At the ML-r2SCAN+rVV10 level, 1L-SnS on a Fe(110) electrode shows a work of separation without relaxation of 3.09 J/m².

At the ML-r2SCAN+rVV10 with HSE06 band edges level, tetragonal Co₂B(110) deposited on monoclinic Ba₃As₁₄(010) (remark: this method failed a lab check) shows a Schottky barrier Φ_n of 1.02 eV.